Estimates, from a fitted model

Columns: ML-estimated electronic dielectric constant; ML-estimated maximum zone-centre phonon frequency [cm⁻¹]; ML-estimated Debye temperature [K]
cobalt bismuth oxide Co7BiO12 = 9.7, 687, 516
indium cobalt oxide In2CoO4 = 4.09, 637, 421
AgAsSe = 12.6, 274, 168
EuCd2N2 = 10.4, 392, 312
LiGePO5 = 2.86, 1179, 597
silver gallium aluminum selenide AgGa0.7Al0.3Se2 = 6.6, 355, 202
Ga0.77In0.23N = 5.3, 707, 550
Li3P0.96As0.04 = 6.1, 474, 616
Hf0.81Tb0.19O1.9 = 4.27, 800, 444
rhenium phosphide Re3P7 = 18.0, 532, 557
YHgI2Cl3 = 3.86, 308, 118